| Compound | Symmetry | Method | Largest gap in the phonon spectrum [cm-1] |
|---|---|---|---|
| Ba$_{7}$Mg$_{2}$Pb$_{2}$S$_{11}$ | P2$_{1}$/m, monoclinic | ML-r2SCAN+rVV10 | 14 |
| Cs2Hf3Zr3Bi8Te2 | I4/mmm | ML-r2SCAN | 9 |
| Cs2PtS2 | P4/mbm | ML-r2SCAN+rVV10 | 103 |
| ZrNi2 | P6222 | ML-r2SCAN | 0 |
| Ca$_{2}$CuF$_{6}$ | Cmce, orthorhombic | ML-r2SCAN | 9 |
| Al$_{2}$GeO$_{3}$P$_{2}$Sr | P2$_{1}$2$_{1}$2$_{1}$, orthorhombic | ML-r2SCAN | 52 |
| Mg5BaSe6 | C2/m | ML-r2SCAN | 3 |
| H$_{2}$KNaS$_{2}$ | C2/m, monoclinic | ML-r2SCAN | 2108 |